1. non-crystalline B₀.₄₇Si₀.₃₉Al₀.₁₄O₁.₆₉₅: ML-DFT-r2SCAN (remark: a learned potential made the glass) static dielectric constant 3.89
2. Ti4Mn6IrRh [R3]: ML-DFT-PBEsol formation energy -0.35 eV atom⁻¹
3. C₁₃H₁₄N₆O₆ [P1̄, No. 2], (010) surface plane: ML-r²SCAN+rVV10 valence band maximum below the vacuum level 5.71 eV
4. TaIrC2 [R-3m], (10-14) surface: ML-RPBE RPBE adsorption energy of CO -1.15 eV